{"compound": "In0.375Ga0.625As/In0.6875Al0.3125P heterojunction, strained to In0.3125Al0.6875As (110)", "method": "ML-HSE06+SOC", "remark": "this method failed a lab check", "hole barrier from the first layer into the second [eV]": 0.63}